Machine-learning estimates, not calculations

estimated DFT-HSE06 predicts that Zr on Hf's site next to interstitial vanadium (V, which isn't a vacancy) in monoclinic HfO2 (P21/c) has a pair binding energy for Zr(Hf)^0 + vanadium(i)^+3 ⇌ (Zr(Hf)–vanadium(i))^+3 (isolated defects minus complex) of 0.08 eV.

ML-predicted HSE06 predicts that the Fe_Ga-Sr_Ga pair in beta-Ga2O3 has a neutral binding energy of 0.52 eV.

ML-HSE06 gives a complex of boron in place of one hafnium atom and titanium substituting for zirconium in HfZrO4 (Pc) (an ordered alloy) an energy lowering upon pairing, B_Hf(+1) + Ti_Zr(0) → B_Hf–Ti_Zr(+1) of 0.43 eV.

ML-HSE06 predicts that the Ag_C-Cl_C pair in 3C-SiC has a complex binding energy for total charge 0 of 2.94 eV.

surrogate HSE06 predicts that Ga in place of one Al atom paired with N on the O site in α-Al2O3 has an association energy for Ga_Al(-2) + N_O(-1) → Ga_Al–N_O(-3) of -0.87 eV.

estimated HSE06 gives Hf on Ga's site next to interstitial Cr in wurtzite GaN a binding energy for Hf_Ga(+1) + Cr_i(+2) → Hf_Ga–Cr_i(+3) of -0.83 eV.